A fitted model's guesses (not first-principles results)

1. fluorite ThO2(110)/M'-GdTaO4(001): ML-r2SCAN+rVV10 interface dipole potential -2.02 eV
2. LaYPd4Ga2 (P-6m2): ML-DFT (r2SCAN) reflectance at the local minimum of the reflection spectrum 34.0 %
3. LiHSeO4 (P21/c): ML-DFT (r2SCAN) phonon free energy F_ph(298 K) 83 meV per atom
4. MgZnSn2As2P2 (P63mc): ML-r2SCAN+rVV10 and r2SCAN magnitude of the hydrostatic piezoelectric strain constant 0.56 pC/N